| Compound | Space group | Functional | Theoretical density [g/cm3] |
|---|---|---|---|
| Ca3Sb2As4 | C2/m | ML-r2SCAN+rVV10 | 4.68 |